# Approximate values from a learned model for real and hypothetical materials (not calculations)

In dissolved in Co (hcp) at 550 K
functional: ML-r2SCAN
grain boundary segregation free energy: -0.59 eV

Y2AsBr2 (11-24) surface [P-3m1, No. 164]
functional: ML-r2SCAN+rVV10
work function: 3.42 eV

Hf7Ga3 [Pm-3m, No. 221]
functional: ML-r2SCAN
incompressibility: 117 GPa

WYCa2O6 [Pmmn, No. 59], at 300 kelvin
functional: ML-r2SCAN+U
κ_L (isotopically pure): 3.3 W m⁻¹ K⁻¹

ZnCa2O2Cl2 [I4/mmm, No. 139]
functional: ML-r2SCAN
electron effective mass: 0.45 m_0

tetragonal TaO2 (100) on top of orthorhombic AlGaN2 (010) [wurtzite (10-10)], fit 4
functional: ML-r2SCAN+rVV10
remark: this method failed a lab check
work of separation per unit area: 1.67 J m-2

NbP2 [C2/m], (10-1) surface
functional: ML-PBEsol
work function: 5.15 eV

SiSn2Se4 [R-3m]
functional: ML-HSE06
estimated band gap: 0.00 eV

Ta2Y5O2 [Imma, No. 74]
functional: ML-r2SCAN
r2SCAN plasma frequency: 2.00 eV

Zn0.75Mg0.25Se/Si0.25Ge0.75 interface on a (001) Si0.25Ge0.75 substrate
functional: ML-HSE06 + SOC
remark: this method failed a lab check
conduction band step from Zn0.75Mg0.25Se to Si0.25Ge0.75: -0.04 eV

Al4CuNi5 (0 0 1) surface [P4/mmm, No. 123]
functional: ML-r2SCAN
E_surf: 2.22 J m-2

melt-quenched amorphous Nb2O5–P2O5–Ta2O5–SnO2 (51.9 mol% Nb2O5, 29.8 mol% P2O5, 10.6 mol% Ta2O5, 7.7 mol% SnO2)
functional: ML-r2SCAN+rVV10
remark: a learned potential made the glass
mass per unit volume: 4.05 g/cm³

RuNi4Sc5 [P4/mmm, No. 123]
functional: ML-r2SCAN
enthalpy of formation: -0.50 eV atom⁻¹

PdSm2BaO5 [Pnma, No. 62]
functional: ML-r2SCAN+rVV10
remark: without LO-TO splitting
maximum zone-center phonon frequency (no LO-TO splitting): 661 cm-1

AgLaBaS3 [P21/m, No. 11]
functional: ML-r2SCAN+rVV10
remark: without LO-TO splitting
maximum zone-center phonon frequency (no LO-TO splitting): 268 cm-1

Pb7Cr7Mn5Na4O40 [C2, No. 5], neutral O vacancy defect, oxygen chemical potential at its upper limit
functional: ML-r2SCAN
formation energy E_f: 0.52 eV

MnYGaO4 [Pm]
functional: ML-r2SCAN+U and HSE06
optical permittivity ε_opt: 3.82

Zr [P63/mmc, No. 194], isolated Si solute atom
functional: ML-r2SCAN
solution energy relative to the elemental solute: -0.98 eV

face-centered cubic Rh (111) contact to hexagonal YCuO2 (10-10)
functional: ML-r2SCAN+rVV10 with HSE06 band edges
remark: this method failed a lab check
φ_Bn: 2.30 eV

RuTa3 (2 1 0) surface [Fm-3m, No. 225]
functional: ML-r2SCAN+rVV10
work function: 4.15 eV

Ba0.5Ca0.5TiO3/KTaO3 interface on a (001) Ba0.5Ca0.5TiO3 substrate
functional: an ML model of a dielectric-dependent hybrid + SOC
remark: this method failed a lab check
valence band step from KTaO3 to Ba0.5Ca0.5TiO3: 0.42 eV

crystalline Mg3TaC4 gate on Al2O3, with 4.5 O/nm² at the interface
functional: ML-r2SCAN
remark: a learned potential made the glass; this method failed a lab check
effective workfunction Φ_eff: 3.59 eV

HfSiS/monolayer phosphorene contact
functional: ML-r2SCAN+rVV10 with HSE06 band edges
remark: this method failed a lab check
φ_Bn: 0.79 eV

Hg4SrTe5 (1110) surface [I-4m2, No. 119], from the bulk band edges
functional: ML-r2SCAN+rVV10
ionization potential: 5.04 eV